Surrogate-model predictions

estimated r²SCAN+rVV10 predicts that the rhombohedral Bi(011̄2)/cubic YH₂(111) interface has a work of separation of 1.38 J/m².

estimated r²SCAN+rVV10 gives Ru(0001) on B-ended AlB2(0001) (aluminium diboride structure) (remark: this method has passed no lab check, and failed one on pairs that react) a work of separation of 4.25 J/m².

estimated r²SCAN+rVV10 predicts that P63/mmc Tm(0001) on Cmcm ZrSi2(010) has a work of separation of 3.74 J/m².

estimated r²SCAN+rVV10 predicts that AgMg(110)/CaO(001) (rock salt type) (remark: this method failed a lab check: a work of adhesion's change between two substrates) has a work of separation of 0.69 J/m².